# ML estimates for real and hypothetical materials

K1 O3 P1 in P21/c, #14, (010) surface plane, from the bulk band edges | ML-HSE06 | IP 7.94 eV
O3 S1 in P4/ncc, #130, (102) surface plane, from the bulk band edges | ML-HSE06 | IP 10.69 eV
C8H20N14Ni in P-1, (001) surface, from the bulk band edges | ML-r2SCAN | IP 4.67 eV
Ca2 F8 Ru1 in C2/m, #12, (20-1) surface plane, from the bulk band edges | ML-HSE06 | IP 8.85 eV
Br3 H10 N2 P12 Sb1 in P-1, #2, (001) surface plane, from the bulk band edges | ML-HSE06 | IP 6.15 eV
Ac2 O5 Pt1 Zn1 in P4/mbm, #127, (101) surface plane, from the bulk band edges | ML-HSE06 | IP 4.81 eV
BaSr2SnS4 in Imma, (010) surface, from the bulk band edges | ML-r2SCAN | IP 4.07 eV
Ge1 Mn1 Te4 Tl2 in I-42m, #121, (100) surface plane, from the bulk band edges | ML-r²SCAN+rVV10 | IP 5.26 eV